Estimates, from a fitted model

Columns: ML-estimated forbidden gap [eV]; ML-estimated Debye temperature [kelvin]; ML-estimated thermal conductivity [W/m·K]; ML-estimated melting temperature [K]
Ba4TiSe6, 1.45 200 0.58 1603
Si0.85Ge0.15O2 (#15), 7.33 540 3.96 1354
BiOBr0.3I0.7, 1.80 150 0.88 924
Ba3Te3O8F, 3.69 240 1.22 1369
PtO1.94N0.06 (#164), 1.46 310 18.1 1349
BaZnB2O5, 4.52 330 2.44 1296
KSmSe2O8, 4.70 310 1.96 1115
LiCr0.05Mg0.95Bi, 0.27 240 4.03 980
Cs2Mg0.6Hg0.4Sb4S8, 2.01 170 0.56 840
RbNd0.99Pr0.01S2, 3.62 260 2.24 1806
BeO0.2S0.8, 4.57 720 25.6 2041
LiNbSe2O7 (#36), 3.76 360 1.56 1007
Al3As2P, 2.16 420 32.3 2070
Yb3RhO6, 3.16 380 3.99 2273
Zn6S5Br2, 2.90 260 1.97 1242
Mn4CuGe3S11, 1.94 310 1.72 1151
Na5P(O2Cl)2, 5.80 390 1.62 1135
Mg2BrS6, 2.87 270 2.58 826
Gd1.99Al0.01O2S, 4.65 370 5.9 2380
HfZnN2, 2.69 410 6.9 2070
CsY5Cd4Se12, 2.06 200 1.09 1514
ZnAl2Se3O, 3.48 300 2.09 1449
LiCaP (#216), 2.24 500 6.2 1688
BaBiTe2.96S0.04, 0.34 160 0.56 1150
Nd0.08GaAlIn1.92P4 (#216), 2.15 360 7.4 1385
Tb3InO6, 4.19 390 4.71 2411
Ba3In2P4, 1.34 240 1.47 1451
Sr2AlOsO6, 1.36 500 4.49 2057
Ba2Sb7HI14, 1.49 120 0.340 571
LaFeTe3, 0.04 190 0.91 1341
Na7ErNbPS10, 2.45 270 0.83 1091
La2.82Ce0.18MgAlS7, 2.96 300 1.05 1661